Machine-learning estimates, not calculations

* hexagonal BN, 1NN complex of Y at a site normally held by B with a single Mg atom replacing B: surrogate HSE06 complex binding energy with E_F at the valence band's top 1.17 eV
* wurtzite ZnO, first-neighbour pair formed by N at an interstitial site and the N_i defect: ML-HSE06 defect-pair binding energy for N_i(+1) + N_i(+1) → N_i–N_i(+2) 1.7 eV
* polar orthorhombic HfO2, Ca on Hf's site next to interstitial Be: surrogate HSE06 reaction energy gain for Ca_Hf(0) + Be_i(+2) → Ca_Hf–Be_i(+2) 0.42 eV
* InGaZnO4 in P2/m, first-neighbour pair formed by the In vacancy and Y on the Ga sublattice, an ordered alloy: ML-predicted HSE06 binding energy associated with Y_Ga(+1) + v_In(0) → Y_Ga–v_In(+1) 1.17 eV
* α-quartz SiO2, Ag_Si substitutional defect and the Na interstitial on neighbouring sites: ML-estimated HSE06 (remark: shallow levels aren't counted) transition level above valence band (0/-1) 2.23 eV
* bixbyite In2O3 in Ia-3, complex of aluminum incorporated on the indium sublattice and the vanadium interstitial: estimated HSE06 (remark: shallow levels aren't counted) transition level above valence band (+3/+2) 2.06 eV
* SiGe, ordered as zinc blende (the real alloy is random), +3 state of interstitial Cr: ML-r2SCAN hopping barrier for long-range diffusion 1.25 eV
* beta-SiC, one Ag atom in place of a host Si atom and one N atom in an interstitial position side by side: ML-estimated HSE06 binding energy (positive if they attract) (Fermi level at mid-gap) 1.86 eV